Machine-learning estimates, not calculations

compound, symmetry, system, functional, remark, result
rutile SnO₂, -, Mg–Zn complex (Mg_Sn–Zn_Sn), ML-HSE06, shallow levels aren't counted, transition level below conduction band (+1/0) 2.58 eV
hexagonal GaN, -, Re–vacancy complex (Re_Ga–V_Ga), ML-predicted HSE06, shallow levels aren't counted, transition level below conduction band (0/-1) 1.26 eV
rutile TiO2, P42/mnm, C on O's site next to interstitial K, surrogate HSE06, shallow levels aren't counted, transition level below conduction band (+5/-1) 0.82 eV
CaF₂, #225, C–H complex (Cᵢ–Hᵢ), ML-HSE06, shallow levels aren't counted, transition level below conduction band (+1/0) 4.39 eV
zinc-blende ZnTe, -, Ag–Nb complex (Ag_Zn–Nb_Zn), estimated HSE06, shallow levels aren't counted, transition level below conduction band (-1/-2) 0.09 eV
wurtzite AlN, #186, Mn–Sc complex (Mn_Al–Sc_Al), ML-predicted HSE06, shallow levels aren't counted, transition level below conduction band (+1/0) 4.3 eV
monoclinic ZrO₂, #14, Ga–Sc complex (Ga_O–Sc_Zr), ML-estimated HSE06, shallow levels aren't counted, transition level below conduction band (0/-1) 1.95 eV
polar orthorhombic HfO₂, #29, Ag–N complex (Ag_Hf–Nᵢ), ML-HSE06, shallow levels aren't counted, transition level below conduction band (0/-1) 4.05 eV
molybdenite (MoS₂), #194, Re–Ta complex (Re_Mo–Ta_Mo), estimated HSE06, shallow levels aren't counted, transition level below conduction band (0/-1) 0.02 eV
zinc-blende GaAs, F-43m, Te on As's site next to interstitial Be, surrogate HSE06, shallow levels aren't counted, transition level below conduction band (+3/+1) 0.85 eV
zinc-blende AlAs, -, vacancy–Li complex (V_As–Liᵢ), estimated HSE06, shallow levels aren't counted, transition level below conduction band (+2/0) 1.19 eV
β-Si₃N₄, -, Ta–H complex (Ta_Si–Hᵢ), ML-HSE06, shallow levels aren't counted, transition level below conduction band (0/-1) 1.19 eV